{"formula": "film of B3 aluminum antimonide (110) on rhombohedral Ba3W2O9(01-12)", "xc": "ML-r2SCAN+rVV10 with HSE06 band edges", "valence band lineup (AlSb measured from Ba3W2O9) [eV]": 3.77}
{"formula": "Ca4Au5Ge2", "sg": "P2/m, monoclinic", "xc": "ML-r2SCAN meta-GGA", "plasma frequency ωp [eV]": 4.03}
{"formula": "Ba2Al3CuSi2Ru2", "sg": "R-3m, rhombohedral", "xc": "ML-r2SCAN meta-GGA", "plasma frequency ωp [eV]": 3.51}
{"formula": "Mn5Si", "sg": "P4/mmm", "xc": "ML-r2SCAN meta-GGA", "elastic shear modulus [GPa]": 66}
{"formula": "PuOF4", "sg": "I4/m, tetragonal", "xc": "ML-r2SCAN+rVV10", "average electron effective mass [m_e]": 16.7}
{"formula": "a-Nb0.9Ti0.1O2.45/4H-SiC gate stack", "xc": "ML-r2SCAN with hybrid band edges", "remark": "a learned potential made the glass; this method failed a lab check", "CBO (Nb0.9Ti0.1O2.45 relative to 4H-SiC) [eV]": -0.20}
{"formula": "MgAg4Zn2", "sg": "I4/mmm, tetragonal", "xc": "ML-DFT (PBEsol)", "elastic shear modulus [GPa]": 25.9}
{"formula": "MgIn9Bi2", "sg": "P4/mmm, tetragonal", "case": "(001) slab", "xc": "ML-RPBE", "H adsorption energy (RPBE) [eV]": 0.58}
{"formula": "amorphous Si0.66La0.21Ti0.13O1.895", "xc": "ML-r2SCAN meta-GGA", "remark": "a learned potential made the glass", "predicted bandgap with tail states [eV]": 3.51}
{"formula": "TbZn2", "sg": "Imma, orthorhombic", "case": "(010) slab", "xc": "an ML model of the study of adsorption in HSE06+D4 (starting from r2SCAN's structures)", "HSE06-D4 Ead of S [eV]": -3.22}
{"formula": "Li3Ca2NbP4", "sg": "C2/c", "case": "(10-1) surface, from the bulk band edges", "xc": "ML-r2SCAN meta-GGA", "E_vac − E_VBM [eV]": 3.82}
{"formula": "hexagonal Ti2AlC(0001)/4H-CdBr2(0001) [4H polytype]", "xc": "ML-r2SCAN+rVV10 with HSE06 band edges", "remark": "this method failed a lab check", "Schottky barrier to the conduction band [eV]": 0.46}
{"formula": "MgZn7Se8", "sg": "I41, tetragonal", "case": "one magnesium and one zinc atom with their lattice sites swapped, charge: 0", "xc": "ML-r2SCAN meta-GGA", "defect formation energy E_form of a closely spaced antisite pair [eV]": -0.11}
{"formula": "Cu2Mn3Te4", "sg": "Pbcn", "case": "(100) surface", "xc": "ML-r2SCAN+rVV10", "surface energy [J m⁻²]": 0.41}
{"formula": "Ba12Ru5Cu", "sg": "Pna21, orthorhombic", "xc": "ML-r2SCAN+rVV10", "elastic shear modulus [GPa]": 7.4}
{"formula": "La3CuSiS7", "sg": "P63, hexagonal", "case": "Al(Si) defect", "xc": "ML-r2SCAN with HSE06 band edges", "remark": "further charges may be stable", "(0/-1) acceptor level above the valence band [eV]": 0.30}